Estimated by a model fitted to DFT

P-3m1 MgBr2(0001) on C2/c Bi2Ti4O11(201); estimated r²SCAN+rVV10; work of separation: 0.2 J/m²
P21/c Bi2O3 (010)/F-43m AlSb (110) interface; estimated r²SCAN+rVV10; work of separation: 0.4 J/m²
R-3m Bi4Se3 (0001)/Fm-3m AcH2 (111) interface; estimated r²SCAN+rVV10; work of separation: 1.88 J/m²
Fe(110) on Ti-ended TiB2(0001) (aluminium diboride structure); estimated r²SCAN+rVV10 (remark: this method has passed no lab check, and failed one on pairs that react); work of separation: 5.2 J/m²
Im-3m Fe (111)/I4/mcm CuAl2 (110) interface; estimated r²SCAN+rVV10; work of separation: 3.75 J/m²
Cmcm NiB (010)/P42/mnm MgH2 (100) interface; estimated r²SCAN+rVV10 (remark: this method failed a lab check: work of separation); work of separation: 1.77 J/m²
I4/mmm MoSi2 (101)/Fm-3m NdSe (100) interface; estimated r²SCAN+rVV10; work of separation: 1.96 J/m²
Ni (111) coating on spinel-structured ZnGa2O4 (001); estimated r²SCAN+rVV10 (remark: this method failed a lab check: a work of adhesion's change between two substrates); work of separation: 1.67 J/m²
Pm-3m TmIn3 (111)/P6422 TaSi2 (0001) interface; estimated r²SCAN+rVV10; work of separation: 2.36 J/m²
P63/mmc Ti (0001)/Fm-3m CsF (100) interface; estimated r²SCAN+rVV10 (remark: this method failed a lab check: work of separation); work of separation: 0.7 J/m²
I41/amd WB (001)/P63/mmc Pr (0001) interface; estimated r²SCAN+rVV10; work of separation: 3.25 J/m²
Fe (110) coating on Ta-terminated ε-Fe2N-structured Ta2N (0001); estimated r²SCAN+rVV10 (remark: this method has passed no lab check, and failed one on pairs that react); work of separation: 5.5 J/m²
P213 CoSi (100)/Pm-3m MgPd (100) interface; estimated r²SCAN+rVV10; work of separation: 3.47 J/m²
P213 RuSi (110)/Fm-3m CdF2 (110) interface; estimated r²SCAN+rVV10; work of separation: 1.33 J/m²
Pm-3m VIr3 (100)/I-42d ZnGeP2 (100) interface; estimated r²SCAN+rVV10 (remark: this method failed a lab check: work of separation); work of separation: 3.55 J/m²
P63/mmc ZrNi3 (0001)/Pm-3m ErMg (100) interface; estimated r²SCAN+rVV10; work of separation: 3.26 J/m²
Fm-3m TiN (100)/Pnma PtGe (011) interface; estimated r²SCAN+rVV10; work of separation: 1.33 J/m²
P63/mmc ScTe(10-13) on P63/mmc Os(10-10); estimated r²SCAN+rVV10; work of separation: 3.61 J/m²
Cmcm DyCl3(010) on Cmce P(010); estimated r²SCAN+rVV10; work of separation: 0.2 J/m²
Pm-3m TbHg (100)/P4/nmm BiOCl (001) interface; estimated r²SCAN+rVV10 (remark: this method failed a lab check: work of separation); work of separation: 1.94 J/m²
P-3m1 Er2O2Se (0001)/Fm-3m CaO (100) interface; estimated r²SCAN+rVV10; work of separation: 1.01 J/m²
Ga (010) coating on MnP-structured NiSi (111); estimated r²SCAN+rVV10 (remark: this method has passed no lab check, and failed one on pairs that react); work of separation: 2.37 J/m²
Fm-3m Ir (110)/Fm-3m CaF2 (110) interface; estimated r²SCAN+rVV10 (remark: this method failed a lab check: work of separation); work of separation: 1.17 J/m²
CuZn (110) coating on Si-terminated A15-structured V3Si (111); estimated r²SCAN+rVV10 (remark: this method has passed no lab check, and failed one on pairs that react); work of separation: 3.22 J/m²